ZrSiTe/1L PbI2 junction
functional: ML-r²SCAN+rVV10 with HSE06 band edges
remark: this method failed a lab check
n-type SBH: 0.71 eV